{"compound": "Fr2RaNb2O7", "space_group": "C2/m", "method": "ML-DFT-HSE06", "estimated band gap [eV]": 3.4}